Estimates for ideal, clean interfaces

With ML-estimated r2SCAN+rVV10, we obtain for P6/mmm TiB₂(101̄1) covered by Pnma Ni₃B(010) a work of separation of 5.17 J/m².